Surrogate-model predictions

{"compound": "tungstenite (WS2)", "space_group": "P63/mmc", "system": "N_S-Ti_W complex", "method": "ML-predicted HSE06", "binding energy in the neutral charge state [eV]": 0.26}
{"compound": "Hf0.5Zr0.5O2 in hafnia's polar orthorhombic form, with Hf and Zr in alternate (001) planes", "system": "1NN complex of Se substituting for O with a single H interstitial", "method": "estimated HSE06", "binding energy in the neutral charge state [eV]": 0.25}
{"compound": "monoclinic ZrO2", "space_group": "P21/c", "system": "P_Zr-V_Zr complex", "method": "ML-HSE06", "binding energy at E_F = the conduction band's bottom [eV]": -0.2}
{"compound": "silicon", "system": "Au replacing a Si atom next to Zn at a Si site", "method": "surrogate HSE06", "charge-neutral pair binding energy [eV]": 1.68}
{"compound": "alpha-GaN", "system": "Ge on Ga's site next to interstitial Ga", "method": "ML-estimated HSE06", "binding energy (positive if they attract) (Ge_Ga(+1) + Ga_i(+3) → Ge_Ga–Ga_i(+4)) [eV]": -1.53}
{"compound": "corundum (Al2O3)", "system": "Cl on O's site next to interstitial N", "method": "ML-predicted HSE06", "binding energy of the complex formed via Cl_O(+1) + N_i(-1) → Cl_O–N_i(0) [eV]": 0.72}
{"compound": "low quartz (SiO2)", "system": "zirconium atom occupying a silicon site beside tellurium on the oxygen site", "method": "estimated HSE06", "pair binding energy at total charge -2 [eV]": 1.14}
{"compound": "C-type Y2O3", "system": "Fe interstitial beside a missing Y atom", "method": "ML-HSE06", "energy gain upon v_Y(0) + Fe_i(+3) → v_Y–Fe_i(+3) [eV]": 2.07}
{"compound": "β-Ga2O3", "system": "nearest-neighbor pair of a copper interstitial and a Cl_O substitution", "method": "surrogate HSE06", "complex binding energy, Cl_O(+1) + Cu_i(+1) → Cl_O–Cu_i(+2) [eV]": -0.23}
{"compound": "wurtzite ZnO", "space_group": "P63mc", "system": "F on O's site next to Sb on Zn's site", "method": "ML-predicted HSE06", "binding energy (positive if they attract) (Fermi level at the valence band's top) [eV]": -1.63}
{"compound": "monoclinic HfO2", "system": "substitutional Lu on the Hf site directly beside one B atom in place of a host Hf atom", "method": "ML-predicted HSE06", "binding energy (positive if they attract) (Fermi level at the conduction band's bottom) [eV]": -0.34}
{"compound": "4H-SiC", "system": "nearest-neighbor pair of B replacing a Si atom and As on the C site", "method": "surrogate HSE06", "binding energy (positive if they attract) (Fermi level at the conduction band's bottom) [eV]": 1.58}
{"compound": "rock-salt MgO", "system": "nearest-neighbour configuration of a single As atom replacing Mg and substitutional Ga on the Mg site", "method": "surrogate HSE06", "pair binding energy at total charge -1 [eV]": 1.01}
{"compound": "diamond", "system": "Be_C-Ni_C complex", "method": "surrogate HSE06", "binding energy (attraction positive) for Be_C(0) + Ni_C(+1) → Be_C–Ni_C(+1) [eV]": 5.92}
{"compound": "rutile SnO2", "system": "vacancy of Sn next to interstitial Cl", "method": "ML-estimated HSE06", "Fermi-level-dependent binding energy at the valence band's top [eV]": 2.51}
{"compound": "α-quartz GeO2", "system": "F at an O site next to a Sc atom occupying a Ge site", "method": "ML-estimated HSE06", "binding energy when E_F lies at mid-gap [eV]": 1.77}
{"compound": "bixbyite In2O3", "system": "O on In's site next to S on O's site", "method": "ML-HSE06", "binding energy at E_F = the host's own trapped hole's level [eV]": 1.57}
{"compound": "β-Si3N4", "system": "nearest-neighbour pair of Nb at a site normally held by Si and substitutional C on the Si site", "method": "ML-estimated HSE06", "binding energy (positive if they attract) (between neutral defects) [eV]": 0.99}
{"compound": "h-BN", "space_group": "P63/mmc", "system": "first-neighbour pair formed by a single Ba atom replacing B and Sb at a site normally held by B", "method": "ML-predicted HSE06", "complex binding energy, Ba_B(-1) + Sb_B(+2) → Ba_B–Sb_B(+1) [eV]": 2.36}
{"compound": "crystalline InGaZnO4, with Ga and Zn ordered in rows", "system": "Al_Ga-Ga_In complex", "method": "ML-predicted HSE06", "binding energy (positive if they attract) (Al_Ga(0) + Ga_In(+1) → Al_Ga–Ga_In(+1)) [eV]": 0}